According to an ML model of a learned potential, amorphous Ta46As46Mg8 oxide has a mass per unit volume of 5.17 g/cm3.
At the ML model of a learned potential level, amorphous Ge50Al12S26Te12 shows a mass per unit volume of 4.11 g/cm3.
According to an ML model of a learned potential, amorphous Ge69Sc22Mg9 oxide has a mass per unit volume of 3.59 g/cm3.
According to an ML model of a learned potential, amorphous gallium-antimony-sulfur (7 at.% Ga, 26 at.% Sb and 67 at.% S) has a mass per unit volume of 3.69 g/cm3.
According to an ML model of a learned potential, amorphous Si66Al23La11 oxynitride with 35% N has a mass per unit volume of 3.24 g/cm3.
According to an ML model of a learned potential, amorphous silicon-antimony-sulfur (8 at.% Si, 32 at.% Sb and 60 at.% S) has a mass per unit volume of 3.50 g/cm3.
According to an ML model of a learned potential, amorphous Sc61Y31La8 oxide has a mass per unit volume of 4.45 g/cm3.
At the ML model of a learned potential level, amorphous Si₂₈.₆Mg₁₁.₁O₄₄N₁₆.₃ shows a mass per unit volume of 2.65 g/cm3.
According to an ML model of a learned potential, amorphous gallium-germanium-tellurium-sulfur (4 at.% Ga, 26 at.% Ge, 33 at.% Te and 37 at.% S) has a mass per unit volume of 4.08 g/cm3.
According to an ML model of a learned potential, a-Ga0.73Mg0.27O1.133N0.155 has a mass per unit volume of 3.97 g/cm3.
At the ML model of a learned potential level, amorphous Ge46Si14Se40 shows a mass per unit volume of 4.28 g/cm3.
According to an ML model of a learned potential, amorphous Sr₁₇.₂Si₁₄.₇Ta₉O₃₉N₂₀.₁ has a mass per unit volume of 4.82 g/cm3.
At the ML model of a learned potential level, amorphous Sc-Sr-Si-Al-O (cation ratio Sc:Sr:Si:Al = 40:33:18:9) shows a mass per unit volume of 3.75 g/cm3.
According to an ML model of a learned potential, amorphous Ge53Ta47 oxynitride with 20% N has a mass per unit volume of 5.42 g/cm3.
At the ML model of a learned potential level, amorphous Ti-La-Si-Ta-O (cation ratio Ti:La:Si:Ta = 54:21:19:6) shows a mass per unit volume of 4.72 g/cm3.
According to an ML model of a learned potential, amorphous Al-Ga-Mg-O (cation ratio Al:Ga:Mg = 67:28:5) has a mass per unit volume of 3.34 g/cm3.